Estimated by a model fitted to DFT

Calculations on I4/mcm Ta2B(101)/P-3m1 CaI2(0001) with estimated r²SCAN+rVV10 (remark: this method failed a lab check: work of separation) yield a work of separation of 0.4 J/m².

Calculations on Pm-3m TmIn3(110)/Pm-3m MgAu(110) with estimated r²SCAN+rVV10 yield a work of separation of 1.8 J/m².

Calculations on P2/c InNbO4(11-1)/Fm-3m YN(100) with estimated r²SCAN+rVV10 yield a work of separation of 1.5 J/m².

With estimated r²SCAN+rVV10, we obtain for Pm-3m SmRh(100) on P63/mmc Ho(10-10) a work of separation of 4 J/m².

Calculations on Fd-3m YIr2(111)/Pnma Cr3C(010) with estimated r²SCAN+rVV10 yield a work of separation of 4.8 J/m².

Calculations on P63/m Nb3Se4(10-10) on Fm-3m PbSe(110) with estimated r²SCAN+rVV10 (remark: this method failed a lab check: work of separation) yield a work of separation of 0.9 J/m².

Calculations on Pm-3m PrHg(100)/P6_3/mmc Ho(10-10) with estimated r²SCAN+rVV10 yield a work of separation of 2.5 J/m².

Calculations on Fm-3m SrF2(110)/Pnma SrZrO3(001) with estimated r²SCAN+rVV10 yield a work of separation of 0.9 J/m².

Calculations on P-3m1 ZrTe2(0001)/I4_1md TaAs(103) with estimated r²SCAN+rVV10 yield a work of separation of 0.4 J/m².

With estimated r²SCAN+rVV10, we obtain for Pm-3m ErMg(110) on I4/mcm Co2B(101) a work of separation of 3.6 J/m².

Calculations on I4/mcm W5Si3(100)/Fm-3m Co(100) with estimated r²SCAN+rVV10 yield a work of separation of 3.3 J/m².

Calculations on R-3m PdCoO2(01-12)/Pm-3m LaCd(111) with estimated r²SCAN+rVV10 yield a work of separation of 2.8 J/m².

With estimated r²SCAN+rVV10, we obtain for F-43m BN(110)/C2/c LiTa3O8(110) a work of separation of 1.5 J/m².

Calculations on Cmcm SrSn(010) on I-42d ZnSnP2(101) with estimated r²SCAN+rVV10 (remark: this method failed a lab check: work of separation) yield a work of separation of 0.9 J/m².

Calculations on Fd-3m YRh2(110)/Pnma BaCeO3(001) with estimated r²SCAN+rVV10 (remark: this method failed a lab check: work of separation) yield a work of separation of 2 J/m².

With estimated r²SCAN+rVV10, we obtain for R32 Ni3Se2(10-11)/P4_2/mnm GeO2(100) (remark: this method failed a lab check: work of separation) a work of separation of 0.5 J/m².